Approximate values from a learned model for materials that may not exist (not simulated directly).

Within ML-r2SCAN, rhombohedral Mn3Ge7 (No. 166) is found to have a modulus of rigidity of 46.3 GPa.